Estimates from a network trained on simulations for possibly hypothetical materials

Mg3HgIn8S16 (space group P2/m) / ML-r²SCAN+rVV10 / formation enthalpy -0.94 eV atom⁻¹
CaCo5Ni3 (space group Pbam) / ML-r2SCAN / formation enthalpy 0.02 eV atom⁻¹